# Approximate values from a learned model for possibly hypothetical materials

Calculations on 4H-SiC(0001) contacted by titanium aluminum carbide 312 with ML-r2SCAN with HSE06 band edges (remark: this method failed a lab check) yield an n-SBH of 1.1 eV.
Calculations on Y3Si5 on SiGe(110) with ML-r2SCAN with HSE06 band edges (remark: this method failed a lab check) yield an n-SBH of 0.7 eV.
Calculations on cadmium telluride (110) contacted by titanium trialuminide with ML-r2SCAN with HSE06 band edges (remark: this method failed a lab check) yield an n-SBH of 0.0 eV.
With ML-r2SCAN with HSE06 band edges, we obtain for diamond(100) contacted by nickel monophosphide (remark: this method failed a lab check) an n-SBH of 4.4 eV.